Estimated by a model fitted to DFT

According to estimated r2SCAN+rVV10, TaO₂(110) (P4₂/mnm) covered by Pt₃Ge(101) (I4/mcm) has an ideal work of separation (W_sep) of 1.7 J/m².
At the estimated r2SCAN+rVV10 level, Be(0001) bonded to scheelite-structured HfGeO₄(001) (remark: this method failed a lab check: a work of adhesion's change between two substrates) shows a separation work of 1.3 J/m².
At the estimated r2SCAN+rVV10 level, NaErS₂(101̄4) (R3̄m) covered by ZnGa₂Se₄(001) (I4̄) shows an ideal work of separation (W_sep) of 1 J/m².
At the estimated r2SCAN+rVV10 level, R-3m B13C2(0001) on Pnnm FeP2(010) (remark: this method failed a lab check: work of separation) shows an ideal work of separation (W_sep) of 4.2 J/m².